Estimated by a model fitted to DFT

Calculations on a film of Y5Si3(10-10) on InOF(101) with surrogate r²SCAN+rVV10 (remark: this method failed a lab check: work of separation) yield a work of separation of 3.29 J m⁻².
With surrogate r²SCAN+rVV10, we obtain for P63/mmc AlTi4N3(0001) on Cmcm InVO4(011) (remark: this method failed a lab check: work of separation) a work of separation of 3.84 J m⁻².
Calculations on I4/mcm Zr2Si(001) on P4/nmm PaAs2(001) with surrogate r²SCAN+rVV10 yield a work of separation of 3.07 J m⁻².
With surrogate r²SCAN+rVV10, we obtain for P6/mmm YGa2(11-20) on I4/mmm Ba3In2O6(001) (remark: this method failed a lab check: work of separation) a work of separation of 1.35 J m⁻².
With surrogate r²SCAN+rVV10, we obtain for Pnnm NiSb2(010) on Pnma Cr3C(011) a work of separation of 3.07 J m⁻².
With surrogate r²SCAN+rVV10, we obtain for P4/mmm FePd(001) on Fd-3m PrPt2(110) a work of separation of 3.63 J m⁻².
Calculations on a film of Mo3Si(111) on BAs(111)B with surrogate r²SCAN+rVV10 (remark: this method failed a lab check: work of separation) yield a work of separation of 3.81 J m⁻².
With surrogate r²SCAN+rVV10, we obtain for a film of Ta3Al2C(100) on LiZnN(100) (remark: this method failed a lab check: work of separation) a work of separation of 3.04 J m⁻².
With surrogate r²SCAN+rVV10, we obtain for C40-type TaSi2(11−21) covered by Ru(0001) (remark: this method has passed no lab check, and failed one on pairs that react) a work of separation of 5.17 J m⁻².
Calculations on scheelite-type SrMoO4(001) covered by Ba(110) with surrogate r²SCAN+rVV10 (remark: this method failed a lab check: a work of adhesion's change between two substrates) yield a work of separation of 0.76 J m⁻².
Calculations on a film of Co2MnSn(100) on CoGa3(001) with surrogate r²SCAN+rVV10 yield a work of separation of 4.03 J m⁻².
With surrogate r²SCAN+rVV10, we obtain for a film of Ta2N(0001) on ZrTe(10-11) a work of separation of 3.48 J m⁻².